According to ML-hybrid DFT (HSE06), LiCdAlP₂ (P4̄m2) has an estimated band gap of 1.94 eV.
According to ML-r2SCAN+rVV10, the Sr₂AlWO₆(110) surface (Fm3̄m) has a surface energy of 1.67 J/m².
According to ML-r2SCAN with hybrid band edges, a-AlNdO₃/Si₃Ge (remark: a learned potential made the glass; this method failed a lab check; 4f levels left out) has an electron barrier of 2.15 eV.
At the ML-r2SCAN with hybrid band edges level, amorphous Ba0.8B0.2O1.1 on GaN (remark: a learned potential made the glass; this method failed a lab check) shows an electron barrier of 1.09 eV.
At the ML-r2SCAN+rVV10 level, a two-layer FeCoTe₄ slab (remark: this method failed a lab check) shows a work of separation of 0.566 J/m².
According to ML-r2SCAN+rVV10, the GeS monolayer/IrTe₂ interface has a unrelaxed work of separation of 0.34 J/m².
At the ML-RPBE level, the Ca₈Ga₂Ge(001) surface (P2/m) shows an adsorption energy of N by RPBE of -1.11 eV.
At the ML-r2SCAN+rVV10 level, LaAl₂PBr₆ (Ccce) shows a bulk modulus of 15.4 GPa.